Learned estimates of DFT results for materials that may not exist (not calculations)

Within ML-r2SCAN+rVV10, RbHgPuSe3 [Cmcm] (remark: without LO-TO splitting) is found to have a highest zone-center phonon frequency of 186 cm-1. the Ir(111)/1L HfSe2 contact was studied in ML-r2SCAN+rVV10, where its unrelaxed work of separation equals 1.15 J/m². silicon tantalum oxynitride glass (Ta/(Si+Ta) = 0.45, N/(N+O) = 0.14) was studied in an ML model of a learned potential, where its density equals 4.56 g/cm³. The (10-12) surface of K9Cr2MoN9 [P3121] was studied in ML-DFT-r2SCAN, where its ionization energy equals 1.78 eV.